A fitted model's guesses for real and hypothetical materials (not first-principles results)

ML-r2SCAN+rVV10 predicts that a (11-20)-oriented In7Se10 surface (R32) has a surface energy per unit area of 0.48 J/m2.